Machine-learning estimates, not calculations

compound, symmetry, system, functional, remark, result
anatase TiO2, -, first-neighbour pair formed by one Si atom in place of a host O atom and Nb on the Ti sublattice, ML-HSE06, -, binding energy (positive if they attract) (Nb_Ti(+1) + Si_O(+6) → Nb_Ti–Si_O(+7)) -0.38 eV
zinc-blende GaSb, F-43m, Zn on Ga's site next to interstitial O, ML-predicted HSE06, -, energy gain upon Zn_Ga(-1) + O_i(0) → Zn_Ga–O_i(-1) 0.02 eV
o-HfO2, Pca21, complex of the O interstitial and the Mo_Hf substitutional defect at nearest-neighbour separation, ML-estimated HSE06, shallow levels aren't counted, location of ε(-2/-3) above the valence band edge 4.74 eV
4H-SiC, P63mc, Cl on the C site beside a Cl atom occupying a C site, ML-estimated HSE06, shallow levels aren't counted, location of ε(+4/+3) above the valence band edge 1.36 eV
"hafnon, HfSiO4", -, Lu at a site normally held by Si as a nearest neighbour of Ge on the Si sublattice, ML-HSE06, shallow levels aren't counted, transition level above valence band (+2/+1) 0.21 eV
germanium, -, C substituting for Ge paired with the Na_Ge substitutional defect at nearest-neighbour distance, surrogate HSE06, shallow levels aren't counted, transition level above valence band (-2/-3) 0.74 eV
corundum (Al2O3), -, nearest-neighbor pair of a Li_i interstitial and a Zr_Al substitution, estimated HSE06, -, complex binding energy for total charge -1 2.03 eV
quartz-type GeO2, -, complex of a Cr_i interstitial and a Mn_i interstitial, ML-estimated HSE06, -, association energy for Cr_i(+1) + Mn_i(+1) → Cr_i–Mn_i(+2) 0 eV
"crystalline InGaZnO4, with Ga and Zn ordered in rows", -, Zr substituting for Ga adjacent to a vacancy on the O sublattice, surrogate HSE06, -, binding energy for E_F pinned at the conduction band's bottom -0.27 eV
BN, F-43m, "nearest-neighbor pair of an extra, interstitial H atom and Ge substituting for B", ML-predicted HSE06, shallow levels aren't counted, transition level above valence band (+2/0) 2.81 eV
zinc-blende GaP, -, interstitial Cr next to interstitial Cr, ML-predicted HSE06, -, energy gain upon Cr_i(+1) + Cr_i(+1) → Cr_i–Cr_i(+2) 0.33 eV
MoS2, -, "Ca(i), q = +2, bulk 2H", ML-estimated HSE06, -, hopping barrier for long-range diffusion 1.3 eV
InP, F-43m, "diffusing Lu interstitials in charge state +3, zinc-blende", estimated r2SCAN, -, energy barrier for diffusion (excluding formation) 1.59 eV
Ni, -, "Cd_Ni–V_Ni complex, fcc", estimated r2SCAN, -, migration enthalpy 1.35 eV
MgO, -, Ge substituting for Mg neighboring a vanadium interstitial, ML-HSE, -, pairing energy (isolated defects minus complex) for Ge_Mg[-2] + vanadium_i[0] + e⁻ ⇌ (Ge_Mg–vanadium_i)[-3] 2.17 eV
2H-AlN, -, Al on the N sublattice and one Mn atom in place of a host Al atom on neighbouring sites, surrogate HSE06, -, binding energy (positive if they attract) (Al_N(-1) + Mn_Al(-1) → Al_N–Mn_Al(-2)) 0.69 eV
β-Ga2O3, -, C_O-Y_Ga pair, estimated HSE06, shallow levels aren't counted, +2/+1 charge-state transition energy above the VBM 2.43 eV
baddeleyite (ZrO2), -, K on Zr's site next to interstitial N, ML-HSE06, -, charge-conserving binding energy for K_Zr(0) + N_i(+2) → K_Zr–N_i(+2) 1.63 eV
α-quartz SiO2, -, single Na interstitial paired with K at an interstitial site at nearest-neighbour distance, ML-HSE06, shallow levels aren't counted, E(+2/0) − E_VBM 5.13 eV
2H-WSe2, P63/mmc, La on W's site next to N on Se's site, ML-HSE06, -, energy gain upon La_W(0) + N_Se(0) → La_W–N_Se(0) 0.96 eV
ZB GaAs, -, single Ti atom replacing Ga with one Cu atom in place of a host Ga atom as its nearest neighbour, ML-HSE06, shallow levels aren't counted, transition level above valence band (-1/-2) 1.24 eV
zinc-blende ZnS, -, Ti on the Zn site paired with a Zn vacancy with charge -2, estimated r2SCAN, -, activation energy for migration 1.51 eV
wurtzite GaN, -, nearest-neighbor pair of a P_N substitution and Cl in place of one N atom, estimated HSE06, -, binding energy (positive if they attract) (between neutral defects) 0.1 eV
sphalerite ZnSe, -, nearest-neighbor pair of a H interstitial and Ni substituting for Zn, ML-HSE06, -, binding energy of the neutral pair 1.37 eV
silicon, -, interstitial Cr beside substitutional N on the Si sublattice, surrogate HSE06, -, binding energy evaluated at mid-gap 1.53 eV
ceria (CeO2), Fm-3m, missing oxygen atom next to a lithium interstitial, surrogate HSE06, shallow levels aren't counted, ε(+3/+1) referenced to the valence band edge 2.58 eV
hexagonal La2O3, -, C on O's site next to Sn on La's site, surrogate HSE06, -, binding energy associated with C_O(+2) + Sn_La(+1) → C_O–Sn_La(+3) 1.75 eV
"Hf0.5Zr0.5O2 in hafnia's polar orthorhombic form, with Hf and Zr in alternate (001) planes", -, complex of arsenic replacing a hafnium atom and a Be_Hf substitution, surrogate HSE06, -, binding energy for E_F pinned at the conduction band's bottom -0.19 eV
tetragonal rutile SnO2, -, Ge on Sn's site next to a vacancy of O, ML-HSE06, shallow levels aren't counted, ε(+2/0) above the valence band maximum 2.46 eV
wurtzite ZnO, P63mc, Mn atom occupying a Zn site paired with a V_O vacancy, ML-estimated HSE06, -, binding energy (Fermi level at the valence band's top) -0.88 eV
β-Si3N4, P63/m, "complex of La in place of one Si atom and an extra, interstitial O atom", estimated HSE06, -, binding energy (positive if they attract) (La_Si(-1) + O_i(0) → La_Si–O_i(-1)) 1.15 eV
alpha-SnO, P4/nmm, 1NN complex of B at a site normally held by Sn with one F atom in an interstitial position, ML-estimated HSE06, -, binding energy of the 0 complex 0.8 eV